{"compound": "Ca₃Tl₂Si₃O₁₂", "space_group": "Ia3̄d, no. 230", "system": "Tl on the Ca site (TlCa)", "method": "ML-r2SCAN with HSE06 band edges", "remark": "further charges may be stable", "(+/0) level relative to the valence band maximum [eV]": 2.7}
{"compound": "Am₂Mn₃CuPb₆O₁₆", "space_group": "Cmm2, no. 35", "method": "ML-r2SCAN meta-GGA", "hole mass [mₑ]": 6}
{"compound": "WHf₂Zn₃", "space_group": "P4/mmm, no. 123", "method": "ML-r2SCAN meta-GGA", "bare plasma frequency ωpl [eV]": 3.6}
{"compound": "NaCaMgAlS₄", "space_group": "Pc, no. 7", "method": "ML-r2SCAN meta-GGA", "remark": "without LO-TO splitting", "highest Γ-point phonon frequency [cm-1]": 457}
{"compound": "Bi₃₆CrMo₅O₇₂", "space_group": "P1̄, no. 2", "method": "ML-r2SCAN meta-GGA", "formation enthalpy [eV per atom]": -1.5}
{"compound": "Ge₃Bi₂Ir₁₁O₁₀", "space_group": "P2₁/m, no. 11", "method": "ML-r2SCAN meta-GGA", "intrinsic resistivity at 300 K [μΩ-cm]": 46}
{"compound": "two-layer AuSe", "method": "ML-r2SCAN+rVV10", "remark": "this method failed a lab check", "energy per unit area required to separate the layers [J/m^2]": 0.40}
{"compound": "largely disordered ReTl/a-HfO₂ stack, with 4.5 O/nm² at the interface", "method": "ML-r2SCAN meta-GGA", "remark": "a learned potential made the glass", "unrelaxed Wad [J/m^2]": 1.7}
{"compound": "InN₈O₇", "space_group": "Cmmm, no. 65", "system": "Oᵢ diffusion, path: the easiest", "method": "ML-r2SCAN on a learned potential's paths", "E_mig [eV]": 0.7}
{"compound": "Na₂Pt", "space_group": "Pn3̄m, no. 224", "system": "Gd replacing Na (GdNa)", "method": "ML-HSE06 hybrid DFT", "remark": "further charges may be stable; 4f levels left out", "(0/-) level relative to the valence band maximum [eV]": 1.6}
{"compound": "Nb₃Te–BAs(110) interface", "method": "ML-r2SCAN meta-GGA", "areal energy density of the interface [J/m^2]": 0.8}
{"compound": "CaSn(PO₄)₂", "space_group": "C2/c, no. 15", "method": "ML-r2SCAN meta-GGA", "ε(0)": 8}
{"compound": "amorphous SiO2/HfO2 with an oxide layer of 50% B and 50% Sr", "method": "ML-r2SCAN meta-GGA", "remark": "a learned potential made the glass; this method failed a lab check; the HfO2 is largely crystalline", "threshold-voltage change (ΔVTH) [V]": -0.78}
{"compound": "K₃Ag₃Ta₂Se₈", "space_group": "C2, no. 5", "method": "ML-r2SCAN+rVV10", "estimated bandgap energy [eV]": 2.0}
{"compound": "Rb₂Cu₂HfTe₄", "space_group": "P4₂/mcm, no. 132", "system": "I at an interstitial site (Iᵢ)", "method": "an ML model of the study of a defect (r2SCAN, against HSE06's band edges, with one trapped carrier's self-interaction removed)", "remark": "further charges may be stable", "defect formation energy (DFE) with EF at the center of the band gap, under defect-favoring growth conditions [eV]": 2.3}
{"compound": "(1 0 0)-oriented InBS₃ surface", "space_group": "C2/c, no. 15", "system": "from the bulk band edges", "method": "ML-r2SCAN+rVV10", "ionisation energy [eV]": 6.4}
{"compound": "CsTmO2", "space_group": "R-3m", "system": "O vacancy, in the growth that favours it most", "method": "ML-r2SCAN with HSE06 band edges", "remark": "further charges may be stable", "formation energy ΔEf with the Fermi level at the center of the bandgap [eV]": 0.6}
{"compound": "SrZr₀.₂₅Hf₀.₇₅O₃/AgTaO₃ heterostructure (substrate: CaZr₀.₅Ge₀.₅O₃(001))", "method": "an ML model of a dielectric-dependent hybrid+SOC", "remark": "this method failed a lab check", "valence-band edge of the first layer above that of the second layer [eV]": -1.1}
{"compound": "amorphous Mo65Mg18Ba10Si7 oxynitride with 57% N", "method": "ML-r2SCAN with HSE06's shift", "remark": "a learned potential made the glass; this method failed a lab check", "estimated optical band gap (Tauc) [eV]": 3.0}
{"compound": "a-Te-Si (22 at.% Si, balance Te)", "method": "an ML model of a learned potential", "mass density ρm [g/cc]": 4.7}
{"compound": "(2 1 0)-oriented Cd₃MgSe₄ surface", "space_group": "P4̄3m, no. 215", "method": "ML-r2SCAN+rVV10", "surface energy σ [J/m^2]": 0.7}
{"compound": "DyBiSe₃", "space_group": "Pnma, no. 62", "method": "ML-r2SCAN+rVV10", "bulk modulus B0 [GPa]": 50}
{"compound": "EuCrWO6", "space_group": "P-31c", "method": "ML-r2SCAN meta-GGA", "remark": "without LO-TO splitting", "highest Γ-point phonon frequency [cm-1]": 789}
{"compound": "LaY₃Ga₄Se₁₄", "space_group": "R32, no. 155", "system": "at a temperature of 300 K", "method": "ML-r2SCAN+U", "kL (no isotope scattering) [W/mK]": 0.6}